Every entry in this file is a machine-learned estimate of what the listed functional would return, not a calculated or measured result. Some random noise has been added.

For the relaxed work of separation (impurity left on the energetically preferred surface) for NaCl(110) (rock salt structure) covered first with F at 6.1 atoms per nm² and then with Mo(110) (remark: this method failed a lab check: a work of adhesion's change between two substrates), the surrogate r2SCAN+rVV10 value is 0.88 J/m2.
For reference, the surrogate r2SCAN+rVV10 relaxed separation energy per unit area for the Pd(001)/rhombohedral oxyfluoride-type YOF(0001) interface after the addition of Cl impurities at 1.0e15 cm⁻² (remark: this method failed a lab check: a work of adhesion's change between two substrates) is 0.4 J/m2.
For an overlayer of Rh(111) on rutile-type TiO2(101) with 0.20 ML of Cl at the buried interface (remark: not checked against measurements), we find the surrogate r2SCAN relaxed work of separation to be 0.1 J/m².
System: Ag(001) deposited over O at a dose of 7.1e14 cm^-2 on IrO2(100) (rutile structure) (remark: not checked against measurements); functional: surrogate r2SCAN; relaxed separation work (lower of the values for leaving the impurity on the film or on the substrate): 1.7 J/m2.
The value we adopt for the surrogate r2SCAN work of separation (relaxed, with the impurity staying on whichever surface gives the lower energy) of the interface between Ir(001) and TiO2-ended cubic perovskite-type BaTiO3(001) containing S impurities at 1.1e15 cm⁻² (remark: not checked against measurements) is 0.15 J/m2.
Applied to Ta-ended tungsten carbide-type TaN(0001) coated with Cu(111), with 1.2e15 Zr atoms per square centimetre at the boundary (remark: not checked against measurements), surrogate r2SCAN gives the work of separation (relaxed, with the impurity staying on whichever surface gives the lower energy) as about 3.1 J/m2.
For a layer of Mo(110) on a substrate of B-ended TiB2(0001) (aluminium diboride structure) with a sheet density of 6.3e14 S atoms per cm² sandwiched between them (remark: not checked against measurements), we find the surrogate r2SCAN impurity-modified work of separation to be about 1.00 J/m2.
If surrogate r2SCAN+rVV10 is used for the interface between CuPd(110) and IrO2(100) (rutile structure) containing C at 7.1 atoms per nm² (remark: this method has passed no lab check, and failed one on pairs that react), the resulting relaxed separation work (lower of the values for leaving the impurity on the film or on the substrate) is 1.9 J/m².
The work of separation (relaxed separated slabs minus the joined interface, per unit area, with the impurity on its preferred side) for Be(0001) bonded to Mo-ended rhombohedral MoB2-type MoB2(0001) with 9.6 atoms of B per square nanometre in between (remark: not checked against measurements), according to surrogate r2SCAN, is 3.77 J/m2.
Surrogate r2SCAN puts the interfacial work of separation (both surfaces relaxed, impurity retained by the one that binds it more strongly) for the Co(0001)/rock salt-type TiC(110) interface with 6.6 atoms/nm² of N (remark: not checked against measurements) at about 3.82 J/m².
Surrogate r2SCAN+rVV10 | Ir(111) in contact with O-ended PtCoO2(0001) (delafossite structure) across an interface containing Cl at 8.3 atoms per nm² (remark: this method has passed no lab check, and failed one on pairs that react) | relaxed work of separation (cost per unit area of detaching the film, with the impurity on the more favourable face) | 0.35 J/m2
If surrogate r2SCAN+rVV10 is used for Cr(110)/Y2O3(110) (bixbyite structure) with S at a coverage of 0.83 ML between film and substrate (remark: this method failed a lab check: a work of adhesion's change between two substrates), the resulting relaxed separation work (lower of the values for leaving the impurity on the film or on the substrate) is 0.6 J/m².
Based on surrogate r2SCAN, the relaxed work of separation (impurity left on the energetically preferred surface) for the interface between Sr(001) and LaScO3(100) (orthorhombic perovskite structure) containing an amount of Cl equivalent to 0.88 ML (remark: not checked against measurements) is estimated at 0.80 J/m2.
For NiAl(110) on NiSi(111) (MnP structure) with F at a dose of 7.0e14 cm^-2 where the two meet (remark: not checked against measurements), the surrogate r2SCAN relaxed separation work (lower of the values for leaving the impurity on the film or on the substrate) is 0.8 J/m².
We report the surrogate r2SCAN relaxed work of adhesion for an interface holding 6.5e14 atoms/cm² of Cl between Cr(110) and α-MoB-type WB(112) (remark: not checked against measurements) as 0.1 J/m².
Modelling Cr(110) on Fe2P-type Pd2Si(11-21) with Si at a coverage of 0.81 ML where the two meet (remark: not checked against measurements) with surrogate r2SCAN, one finds that the relaxed separation work (lower of the values for leaving the impurity on the film or on the substrate) is 2.23 J/m².
This section concerns Rh(111)/FeSi-type CoSi(001) with 6.3 P atoms per square nanometre between film and substrate (remark: not checked against measurements), whose relaxed work of adhesion in surrogate r2SCAN is 1.8 J/m².
The entry for an overlayer of Mg(0001) on W-ended W2B(001) (CuAl2 structure) with 3.8 atoms/nm² of Ti at the buried interface (remark: not checked against measurements) records the surrogate r2SCAN impurity-modified work of separation as about 2.2 J/m2.
